ML-r2SCAN+rVV10 predicts that Sr2IrPtN (Ibam) has a minimum reflectance of the dip of 41 %.
ML-DFT (r2SCAN) gives ordered Hf₀.₅Ti₀.₅As (P6₃mc) a minimum reflectance of the dip of 39 %.
ML-DFT (r2SCAN) gives Hf₆VIr₅ (Cmmm) a minimum reflectance of the dip of 44 %.
ML-DFT (r2SCAN) gives Ti₄FeN₂Se (P-6m2) a minimum reflectance of the dip of 48 %.